{"formula": "Nb3Co2Ru2", "sg": "#139", "xc": "ML-r2SCAN meta-GGA", "lead of parallel spins over the best other order [meV per magnetic atom]": -3}
{"formula": "Rb2SnU3O12", "sg": "#166", "xc": "ML-r2SCAN+SOC", "conduction spin splitting coefficient α [eV Å]": 0.0000}
{"formula": "MgCoAl4O8", "sg": "#216", "case": "at a temperature of 300 K", "xc": "ML-r2SCAN+U", "isochoric heat capacity [MJ/(m³ K)]": 2.93}
{"formula": "Li28Zr17N32", "sg": "#8", "case": "point defect N_Li", "xc": "ML-HSE06 hybrid DFT", "remark": "further charges may be stable", "transition level below conduction band (0/-1) [eV]": 0.88}
{"formula": "Cs2InYO4", "sg": "#164", "xc": "ML-r2SCAN meta-GGA", "hole mass (in the ab plane) [m_e]": 2.82}
{"formula": "Co2Rh5Pd", "sg": "Immm", "xc": "ML-r2SCAN meta-GGA", "resistivity times mean free path along best axis [×10⁻¹⁶ Ω m²]": 5.88}
{"formula": "Zn8TeSe2S5", "sg": "#81", "xc": "ML-r2SCAN shifted to the HSE06 gap", "birefringence at 589 nm": 0.0051}
{"formula": "PdRh2B2", "sg": "#9", "xc": "ML-r2SCAN meta-GGA", "Young's modulus [GPa]": 173}
{"formula": "CaAgYCl6", "sg": "#163", "xc": "ML-r2SCAN+SOC", "conduction spin splitting [meV]": 0.0}
{"formula": "ZnFeW2O8", "sg": "#2", "xc": "ML-r2SCAN+U", "estimated least direct gap [eV]": 1.88}
{"formula": "Nb2Al3Ga3Ni4Mo4Rh8", "sg": "#156", "xc": "ML-r2SCAN meta-GGA", "reflectance (633 nm) [%]": 58.4}
{"formula": "Ru2PdGa4", "sg": "#139", "xc": "ML-r2SCAN meta-GGA", "lowest plasma frequency [eV]": 4.09}
{"formula": "BaPtSn4", "sg": "Cmcm", "xc": "ML-r2SCAN meta-GGA", "reflectance (dip in reflectance) [%]": 56.9}
{"formula": "LaNbCu2Si4", "sg": "#99", "xc": "ML-r2SCAN meta-GGA", "width of hyperbolic range [eV]": 0.000}
{"formula": "TiGa3 on AlAs(001)", "xc": "ML-r2SCAN with HSE06 band edges", "remark": "this method failed a lab check", "hole barrier [eV]": 1.25}
{"formula": "C15H9Y2N", "sg": "#2", "xc": "ML-r2SCAN+SOC", "conduction spin splitting [meV]": 0.0}